Output of a DFT surrogate for known or invented materials (not calculations):

[an ML model of a dielectric-dependent hybrid with spin–orbit coupling] Sr0.5Ba0.5TiO3/SrSnO3 heterojunction, pseudomorphic on LaAlO3(001) (remark: this method failed a lab check): Ec(SrSnO3) - Ec(Ba0.5Sr0.5TiO3) = 0.52 eV
[an ML model of a dielectric-dependent hybrid with spin–orbit coupling] β-Ga1.5In0.5O3/β-Ga0.75Al1.25O3 heterojunction, pseudomorphic on β-Al0.5In0.5GaO3(001) (remark: this method failed a lab check): Ec(β-Al1.25Ga0.75O3) - Ec(β-In0.5Ga1.5O3) = 1.23 eV
[an ML model of a dielectric-dependent hybrid with spin–orbit coupling] β-AlGa0.5In0.5O3/β-Ga1.5Al0.5O3 heterojunction, pseudomorphic on β-Al0.5Ga1.5O3(001) (remark: this method failed a lab check): Ec(β-Al0.5Ga1.5O3) - Ec(β-AlIn0.5Ga0.5O3) = 0.31 eV
[an ML model of a dielectric-dependent hybrid with spin–orbit coupling] β-AlGaO3/β-Al0.75Ga1.25O3 on β-Al0.75In0.25GaO3(001) (remark: this method failed a lab check): Ec(β-Al0.75Ga1.25O3) - Ec(β-AlGaO3) = -0.27 eV
[an ML model of a dielectric-dependent hybrid with spin–orbit coupling] K0.5Na0.5Ta0.5Nb0.5O3/SrZrO3 heterojunction, pseudomorphic on Ba0.5Pb0.5Zr0.5Ge0.5O3(001) (remark: this method failed a lab check): Ec(SrZrO3) - Ec(K0.5Na0.5Ta0.5Nb0.5O3) = 2.09 eV
[an ML model of a dielectric-dependent hybrid with spin–orbit coupling] β-In0.5Al1.5O3/β-AlGaO3 heterojunction, pseudomorphic on β-Al0.75In0.25GaO3(010) (remark: this method failed a lab check): Ec(β-AlGaO3) - Ec(β-Al1.5In0.5O3) = 0.29 eV
[an ML model of a dielectric-dependent hybrid with spin–orbit coupling] BiGa0.75Sc0.25O3/NaTaO3 on KNb0.5Sb0.5O3(001) (remark: this method failed a lab check): Ec(NaTaO3) - Ec(BiGa0.75Sc0.25O3) = -0.07 eV
[an ML model of a dielectric-dependent hybrid with spin–orbit coupling] NaSbO3/LaScO3 heterojunction, pseudomorphic on SrTiO3(001) (remark: this method failed a lab check): Ec(LaScO3) - Ec(NaSbO3) = 3.70 eV
[an ML model of a dielectric-dependent hybrid with spin–orbit coupling] LaScO3/BaTiO3 on Ba0.5Pb0.5ZrO3(001) (remark: this method failed a lab check): Ec(BaTiO3) - Ec(LaScO3) = -2.69 eV
[an ML model of a dielectric-dependent hybrid with spin–orbit coupling] K0.5Ag0.5NbO3/SrSn0.75Ti0.25O3 on NdScO3(001) (remark: this method failed a lab check): Ec(SrSn0.75Ti0.25O3) - Ec(K0.5Ag0.5NbO3) = 1.71 eV
[an ML model of a dielectric-dependent hybrid with spin–orbit coupling] PbTi0.5Sn0.5O3/BaSn0.25Hf0.75O3 heterojunction, pseudomorphic on KTaO3(001) (remark: this method failed a lab check): Ec(BaHf0.75Sn0.25O3) - Ec(PbSn0.5Ti0.5O3) = 2.04 eV
[an ML model of a dielectric-dependent hybrid with spin–orbit coupling] SrSnO3/KTaO3 heterojunction, pseudomorphic on LSAT(001) (remark: this method failed a lab check): Ec(KTaO3) - Ec(SrSnO3) = -0.63 eV